Crystal  Symmetry  System  Functional  Remark  Result
Im-3m Cr(100)/F-43m AlSb(110) interface  -  -  ML-r2SCAN+rVV10  this method failed a lab check  work of separation W_sep 1.85 J m-2
V6MnRh  Amm2  -  ML-r²SCAN  -  enthalpy of formation -0.21 eV per atom
Ccce AuSn4(110)/Ibam SiSe2(010) Schottky contact  -  -  ML-r2SCAN+rVV10 with HSE06 band edges  this method failed a lab check  Φ_Bn 0.56 eV
La6Mg23Sn  Fm-3m  -  ML-r²SCAN  -  estimated E_g 0.00 eV
Mn2Rh3In  Cmmm, #65  -  ML-r²SCAN  -  estimated E_g 0.00 eV
glassy 73.4HfO2·26.6Nb2O5  -  -  ML-r2SCAN+rVV10  a learned potential made the glass  material density 7.11 g cm⁻³
Fe5AlB4  P-3, #147  -  ML-r²SCAN  -  estimated E_g 0.00 eV
C6H10CoN2O8  C2/c  (100) surface, from the bulk band edges  ML-r²SCAN  -  IP 5.20 eV
Al0.8125Ga0.1875As/In0.6875Ga0.3125As on AlP0.1875Sb0.8125(001)  -  -  ML-HSE06+SOC  this method failed a lab check  valence band offset (Al0.8125Ga0.1875As relative to In0.6875Ga0.3125As) -0.19 eV
P4/mmm CoPt(001)/I-42d MgGeAs2(101) Schottky contact  -  -  ML-r2SCAN+rVV10 with HSE06 band edges  this method failed a lab check  Φ_Bn 0.90 eV
La2MgSb2  I4/mmm, #139  -  ML-r²SCAN  -  compression modulus 54 GPa
Sr2GeS4  P21/c  -  ML-r²SCAN  without LO-TO splitting  highest-frequency Γ mode without LO–TO splitting 417 1/cm
ScNaF6  P-1, #2  -  ML-r2SCAN+U and HSE06  -  ε_inf 2.11
Cs3KMg5H14  P-3m1  -  ML-HSE  -  estimated E_g 3.67 eV
TiSiO3  R-3  (2-1-13) surface  ML-r²SCAN  -  surface energy σ 1.09 J m-2
glassy La0.67Zr0.23B0.1O1.256N0.239  -  -  ML-r²SCAN  a learned potential made the glass  static relative permittivity 25.3